Estimated by a model fitted to DFT

Crystal, Case, Method, Remark, E(+/-) - E_VBM [eV]
alpha-aluminum(III) oxide, defect pair of F substituting for O and an O interstitial (F_O–O_i), surrogate HSE, shallow levels aren't counted, 3.33